Surrogate-model predictions for real and hypothetical materials (not first-principles results):

When CaGe on ZnS(001) is calculated with ML-r²SCAN with HSE06 band edges (remark: this method failed a lab check), the Schottky barrier height for electrons is 0.71 eV. We ran ML-r²SCAN with HSE06 band edges on a film of VCoSi on AlGaAs2(001) (remark: this method failed a lab check) and found that its Schottky barrier height for electrons is 0.98 eV. When a film of Ti3Ga on CdTe(001) is calculated with ML-r²SCAN with HSE06 band edges (remark: this method failed a lab check), the Schottky barrier height for electrons is 0.40 eV. When a film of YB12 on InGaAs2(001) is calculated with ML-r²SCAN with HSE06 band edges (remark: this method failed a lab check), the Schottky barrier height for electrons is -0.17 eV. We ran ML-r²SCAN with HSE06 band edges on a film of Rh2P on AlGaAs2(110) (remark: this method failed a lab check) and found that its Schottky barrier height for electrons is 0.85 eV. When a film of Ti3Pt on CdSe(0001) is calculated with ML-r²SCAN with HSE06 band edges (remark: this method failed a lab check), the Schottky barrier height for electrons is -0.52 eV. We ran ML-r²SCAN with HSE06 band edges on ZrNi on GaN(000-1) (remark: this method failed a lab check) and found that its Schottky barrier height for electrons is 0.54 eV. We ran ML-r²SCAN with HSE06 band edges on a film of Sc3RuC4 on Si(100), with Ag segregated at the interface (remark: this method failed a lab check) and found that its Schottky barrier height for electrons is 0.27 eV.